Machine-learning estimates for materials that may not exist (not first-principles results).

[ML-r²SCAN] IrCr4Te8 (P-3m1): 33 component of the elastic stiffness tensor in Voigt notation = 77 GPa
[ML-r²SCAN] YZrCoRu (P4mm): 33 component of the elastic stiffness tensor in Voigt notation = 226 GPa
[ML-r²SCAN] AgSnP (R3m): 33 component of the elastic stiffness tensor in Voigt notation = 125 GPa
[ML-r²SCAN] Sc2HfZn2 (Cmcm): 33 component of the elastic stiffness tensor in Voigt notation = 138 GPa
[ML-r2SCAN+rVV10] Ba2PtMgGe2 (P-4m2): 33 component of the elastic stiffness tensor in Voigt notation = 51 GPa
[ML-r2SCAN+rVV10 and r2SCAN] ordered Hg0.5Zn0.5O (Pmc21): 33 component of the elastic stiffness tensor in Voigt notation = 143 GPa
[ML-r2SCAN+rVV10] CaSnAs2 (I4/mcm): 33 component of the elastic stiffness tensor in Voigt notation = 102 GPa
[ML-r²SCAN] LaY2SbAs2O12 (P21/c): 33 component of the elastic stiffness tensor in Voigt notation = 225 GPa
[ML-r²SCAN] Y3AlSi5 (I41md): 33 component of the elastic stiffness tensor in Voigt notation = 142 GPa
[ML-r²SCAN] BaPt4Ga6 (P-6m2): 33 component of the elastic stiffness tensor in Voigt notation = 179 GPa
[ML-r2SCAN+U] CuZnMn4O8 (P1): 33 component of the elastic stiffness tensor in Voigt notation = 231 GPa
[ML-r2SCAN+U] InSeSbF6 (R-3): 33 component of the elastic stiffness tensor in Voigt notation = 38 GPa